Values estimated by a neural network for real and hypothetical materials

We ran ML-r2SCAN on Ba2AcSc2SbO9 (R-3) and found that its estimated band gap is 4.5 eV.